crystal	space group	method	minimum principal-axis bare plasma energy ħω_p,min [eV]
ZrZnGa5	P4/mmm	ML-r2SCAN	5.91
IrPt3Sn2	Ibam	ML-r2SCAN	3.04
Sn2Zn2Bi3	Cmcm	ML-r2SCAN+rVV10	3.97
Sc3PdAl2	P4/mmm	ML-r2SCAN	2.92
La2MnRu2	Immm	ML-r2SCAN	2.70
CsSrCaAu2	C2/m	ML-r2SCAN	2.14
Nb3CrMn8	R3m	ML-r2SCAN	1.53
YZn9Ga6PtRh2	Cmmm	ML-r2SCAN	3.48
MgMoCuIn	P4mm	ML-r2SCAN	3.07
Cu2IrSb6	Cmce	ML-r2SCAN	2.56
Ba2Sr3Mn2Ir3Au5	Cmm2	ML-r2SCAN	1.46
La3Ag2Au	Cmmm	ML-r2SCAN	4.33
Ti8In4CAs3	P-3m1	ML-r2SCAN	1.56
Re6TaO12	R-3	ML-r2SCAN	0.92
Ca12La12In6Cu3Sb28Au2	Pm	ML-r2SCAN+rVV10	0.51
ScMg4In15	P4/mmm	ML-r2SCAN	6.17
CeAuTc	P-62m	ML-r2SCAN	2.22
Ca2Pt4Ga3Sb	P-62m	ML-r2SCAN	2.86
SrAlOIn2	Imm2	ML-r2SCAN	2.36
Y3Pd7B2	R-3m	ML-r2SCAN	2.86
Ti6RhPt5	Cmmm	ML-r2SCAN	4.91
Ni4Ir2Pt2Rh3	P-3	ML-r2SCAN	3.42
La4ScIn3	I4_1md	ML-r2SCAN	1.69
Sc4Al2Zn3Ag4Au5	P4/mmm	ML-r2SCAN	4.25